ML-r2SCAN+rVV10 predicts that amorphous (Y2O3)0.504(MgO)0.496 (remark: a learned potential made the glass) has a modulus of elasticity of 113 GPa.
ML-DFT-r2SCAN predicts that monoclinic AgAsS (P2_1, no. 4) has a predicted band gap of 0.53 eV.
ML-r2SCAN+rVV10 predicts that Ba(110) on KBr(110) (rock salt structure) (remark: this method failed a lab check) has an interfacial work of separation of 0.33 J m-2.
ML-DFT-r2SCAN predicts that triclinic SrYRh2Zn (P-1, no. 2) has a predicted band gap of 0.00 eV.